Predictions of a model fitted to DFT for materials that may not exist.

Compound  Space group  Functional  Energy separation between the two highest valence bands [eV]
AgNbO3  P-1  ML-r2SCAN+rVV10  0.138
K2SrSi4O10  P212121  ML-r2SCAN  0.000
Rb2Mg2TeO6  C2/m  ML-r2SCAN  0.049
trigonal RaBa2N2  No. 164  ML-r2SCAN+rVV10  0.335
monoclinic C12H14CaBr2O8  No. 12  ML-r2SCAN+rVV10  0.033
orthorhombic BaSn3Te4  No. 65  ML-r2SCAN+rVV10  0.782
NaBiMo2O8  I-4  ML-r2SCAN  0.528
monoclinic Y2Ge2Se9O9  No. 9  ML-r2SCAN+rVV10  0.007